Surrogate-model predictions

Formula	Theory	Ideal work of separation (W_sep) [J m⁻²]
cubic Ir(111) on top of cubic Cu3Au(100)	surrogate r²SCAN+rVV10	4.29
tetragonal TaAs(103) on top of cubic NbN(100)	surrogate r²SCAN+rVV10	1.5
P63/mmc Tb(0001) on Im-3m Li(110)	surrogate r²SCAN+rVV10	1.46
hexagonal AuSn(10-11) on top of orthorhombic Pd2B(110)	surrogate r²SCAN+rVV10	2.28